According to ML-r²SCAN, LaSb3O6 (P63/mcm) (temperature: 300) has a Tr(κ$_{L}$)/3 of the isotopically pure material at 300 K (BTE, r2SCAN functional) of 3.22 W/m·K.
At the ML-r²SCAN level, AlGaS$_{2}$ (I4/mcm, no. 140) (T/K = 300) shows a κ$_{L}$ (isotopically pure) of 4.8 W/m·K.
At the ML-r²SCAN+rVV10 level, GdSi$_{3}$O (P$\bar{3}$m1, no. 164) (temperature: 300) shows a Tr(κ$_{L}$)/3 of the isotopically pure material at 300 K (BTE, r2SCAN functional) of 19.2 W/m·K.
At the ML-r²SCAN+rVV10 level, AgZnGaTe$_{3}$ (Cm, no. 8) shows a Tr(κ$_{L}$)/3 of the isotopically pure material at 300 K (BTE, r2SCAN functional) of 2.92 W/m·K.
At the ML-r²SCAN+rVV10 level, LiY$_{3}$Te$_{2}$Se$_{4}$ (P$\bar{1}$, no. 2) shows a Tr(κ$_{L}$)/3 of the isotopically pure material at 300 K (BTE, r2SCAN functional) of 1.92 W/m·K.
According to ML-r²SCAN+U, Sr$_{2}$MoO$_{4}$ (Pbca, no. 61) (T/K = 300) has a κ$_{L}$ (isotopically pure) of 3.5 W/m·K.
According to ML-r²SCAN, Na$_{3}$Be$_{2}$SbO$_{6}$ (C2/m, no. 12) has a Tr(κ$_{L}$)/3 of the isotopically pure material at 300 K (BTE, r2SCAN functional) of 6.7 W/m·K.
According to ML-r²SCAN, Ga$_{5}$Cr(BO$_{3}$)$_{6}$ (P$\bar{1}$, no. 2) (T/K = 300) has a κ$_{L}$ (isotopically pure) of 15.8 W/m·K.
According to ML-r²SCAN, Cu$_{2}$GeS$_{3}$ (Cmc2$_{1}$, no. 36) (temperature: 300) has a Tr(κ$_{L}$)/3 of the isotopically pure material at 300 K (BTE, r2SCAN functional) of 6.9 W/m·K.
At the ML-r²SCAN level, PbB$_{2}$Se$_{4}$ (I422, no. 97) shows a Tr(κ$_{L}$)/3 of the isotopically pure material at 300 K (BTE, r2SCAN functional) of 1.20 W/m·K.
At the ML-r²SCAN level, PbTb2PdO5 (P-1, No. 2) (at 300 K) shows a κ$_{L}$ (isotopically pure) of 3.02 W/m·K.
At the ML-r²SCAN+rVV10 level, Cs$_{4}$InSn$_{2}$Bi (C2/c, no. 15) shows a Tr(κ$_{L}$)/3 of the isotopically pure material at 300 K (BTE, r2SCAN functional) of 0.242 W/m·K.
According to ML-r²SCAN+rVV10, Mg$_{2}$SnBr$_{6}$ (P$\bar{3}$1m, no. 162) (temperature: 300) has a Tr(κ$_{L}$)/3 of the isotopically pure material at 300 K (BTE, r2SCAN functional) of 1.10 W/m·K.
According to ML-r²SCAN+rVV10, MgAlSbTe (Cm, no. 8) (temperature: 300) has a Tr(κ$_{L}$)/3 of the isotopically pure material at 300 K (BTE, r2SCAN functional) of 13.1 W/m·K.
According to ML-r²SCAN, K$_{3}$Na$_{2}$Mg$_{5}$Te$_{5}$O$_{30}$ (P1, no. 1) (T/K = 300) has a κ$_{L}$ (isotopically pure) of 1.74 W/m·K.
According to ML-r²SCAN, In2WN4 (I-42d) (at 300 K) has a κ$_{L}$ (isotopically pure) of 20.3 W/m·K.
According to ML-r²SCAN, KTlO$_{2}$ (P6$_{3}$/mmc, no. 194) has a Tr(κ$_{L}$)/3 of the isotopically pure material at 300 K (BTE, r2SCAN functional) of 4.4 W/m·K.
At the ML-r²SCAN level, PbWO$_{4}$ (I4$_{1}$/a, no. 88) shows a Tr(κ$_{L}$)/3 of the isotopically pure material at 300 K (BTE, r2SCAN functional) of 1.29 W/m·K.
According to ML-r²SCAN, C$_{15}$H$_{14}$N$_{2}$ (Fdd2, no. 43) has a Tr(κ$_{L}$)/3 of the isotopically pure material at 300 K (BTE, r2SCAN functional) of 1.36 W/m·K.
According to ML-r²SCAN+U, Zn$_{2}$Mn$_{3}$O$_{8}$ (P6$_{3}$mc, no. 186) (T/K = 300) has a κ$_{L}$ (isotopically pure) of 13.7 W/m·K.
According to ML-r²SCAN+D4, Mo$_{2}$SeS$_{3}$ (Ibam, no. 72) (temperature: 300) has a Tr(κ$_{L}$)/3 of the isotopically pure material at 300 K (BTE, r2SCAN functional) of 48 W/m·K.
At the ML-r²SCAN+rVV10 level, Rb3AlBi2 (Ibam) (at 300 K) shows a κ$_{L}$ (isotopically pure) of 0.60 W/m·K.
According to ML-r²SCAN, RaAg$_{2}$GeSe$_{4}$ (I222, no. 23) has a Tr(κ$_{L}$)/3 of the isotopically pure material at 300 K (BTE, r2SCAN functional) of 0.62 W/m·K.
According to ML-r²SCAN+U, RaMn$_{9}$Co$_{4}$P$_{2}$PdO$_{34}$ (P2$_{1}$, no. 4) (T/K = 300) has a κ$_{L}$ (isotopically pure) of 9.0 W/m·K.